Machine-learning estimates, not calculations

1. wurtzite GaN [P63mc], Ba on Ga's site next to C on N's site: surrogate HSE06 Eb ((Ba_Ga–C_N)′′ from Ba_Ga′ + C_N′, energy released on pairing) -1.06 eV
2. 4H-carborundum, arsenic–iron defect pair (As_C–Feᵢ): estimated HSE06 Eb ((As_C–Feᵢ)•• from As_C• + Feᵢ•, energy released on pairing) -0.46 eV
3. polar orthorhombic hafnium(IV) oxide [Pca2₁, #29], tantalum–cobalt defect pair (Ta_Hf–Coᵢ): ML-predicted HSE06 (remark: shallow levels aren't counted) donor level (+1/0) above Ev 4.43 eV
4. m-zirconium(IV) oxide, copper–copper defect pair (Cuᵢ–Cuᵢ): surrogate HSE06 (remark: shallow levels aren't counted) transition level (+4/+3) above Ev 1.9 eV
5. GaAs [F-43m], S migration by the interstitial mechanism, zinc-blende, charge +1: ML-estimated r2SCAN migration barrier 1 eV
6. w-aluminium nitride, nitrogen divacancy (V_N–V_N): surrogate HSE06 (remark: shallow levels aren't counted) donor level (+1/0) above Ev 3.74 eV
7. α-Al2O3 [R-3c], Fe on Al's site next to Y on Al's site: ML-predicted HSE06 Eb ((Fe_Al–Y_Al)•• from Fe_Al•• + Y_Al×, energy released on pairing) 0.27 eV
8. cubic diindium trioxide, arsenic–sulfur defect pair (As_O–S_O): ML-estimated HSE06 Eb ((As_O–S_O)••••••• from As_O••••• + S_O••, energy released on pairing) -1.58 eV